Surrogate-model predictions

1. hexagonal lanthanum oxide in P-3m1, interstitial carbon (C_i) diffusion, net charge 0: ML-predicted r2SCAN migration barrier 1.69 eV
2. HfO2 in Pca21, Fe migration by the interstitial mechanism, polar orthorhombic, charge +2: ML-r2SCAN migration barrier 2.66 eV